# Machine-learning estimates for possibly hypothetical materials (not first-principles results)

RbSbCl₆ [C2/c], (001) facet by an ML model of the study of adsorption in HSE06 (starting from r2SCAN+rVV10's structures) => CO adsorption energy (HSE06) 0.0 eV
TaTi3B2Mo3C3 [P4mm], (102) surface by ML-r2SCAN meta-GGA => r²SCAN ΔE_ads(N) -2.3 eV
BaCr₂Te₄ [Pmmn], (001) facet by ML-r2SCAN meta-GGA => r²SCAN ΔE_ads(O) 0.4 eV
Ce₂Ni₁₂As₇ [P6̄], (101̄1) facet by ML-RPBE => RPBE adsorption energy of CO -1.5 eV
Mg₈Al₇RuAu₈Ir₈ [F4̄3m], (110) facet by an ML model of the study of adsorption in HSE06+D4 (starting from r2SCAN's structures) => HSE06-D4 Ead of H -1.0 eV
RhSnZn₂ [Cmcm], (010) facet by an ML model of the study of adsorption in HSE06+D4 (starting from r2SCAN's structures) => HSE06-D4 Ead of H -0.2 eV
MoFe9Ge2 [P4/mmm], (113) surface by ML-RPBE => Ead of O using RPBE -1.0 eV
Mo₃Ge₂Sn₄ [C2], (001) facet by ML-RPBE => Ead of S using RPBE -1.3 eV